{"compound": "non-crystalline Si0.92Ti0.08O1.714N0.19", "method": "an ML model of a learned potential", "specific mass [g/cm³]": 2.33}
{"compound": "amorphous S92Al8 oxide", "method": "an ML model of a learned potential", "specific mass [g/cm³]": 2.87}
{"compound": "amorphous Si96Y4 oxide", "method": "an ML model of a learned potential", "specific mass [g/cm³]": 2.28}
{"compound": "non-crystalline Sb23Te32Se36S9", "method": "an ML model of a learned potential", "specific mass [g/cm³]": 5.22}
{"compound": "non-crystalline 81SiO2·19TiO2", "method": "an ML model of a learned potential", "specific mass [g/cm³]": 2.34}
{"compound": "non-crystalline Si16As58Se21S5", "method": "an ML model of a learned potential", "specific mass [g/cm³]": 3.83}
{"compound": "non-crystalline Ge36As5Sb17S42", "method": "an ML model of a learned potential", "specific mass [g/cm³]": 4.06}
{"compound": "amorphous Si17Se40Te43", "method": "an ML model of a learned potential", "specific mass [g/cm³]": 4.36}
{"compound": "non-crystalline Si26S74", "method": "an ML model of a learned potential", "specific mass [g/cm³]": 1.79}
{"compound": "amorphous Ge16As8Si25Ga36Se15", "method": "an ML model of a learned potential", "specific mass [g/cm³]": 4.49}
{"compound": "non-crystalline Ge27Si17Se56", "method": "an ML model of a learned potential", "specific mass [g/cm³]": 3.93}
{"compound": "amorphous Ge29Si11Ga7Te27S26", "method": "an ML model of a learned potential", "specific mass [g/cm³]": 4.05}
{"compound": "non-crystalline 88.9SiO2·11.1Al2O3", "method": "an ML model of a learned potential", "specific mass [g/cm³]": 2.25}
{"compound": "non-crystalline Si18As11Se71", "method": "an ML model of a learned potential", "specific mass [g/cm³]": 3.53}
{"compound": "non-crystalline Ge57Sb14S29", "method": "an ML model of a learned potential", "specific mass [g/cm³]": 4.42}
{"compound": "non-crystalline Ge33As10S57", "method": "an ML model of a learned potential", "specific mass [g/cm³]": 3.08}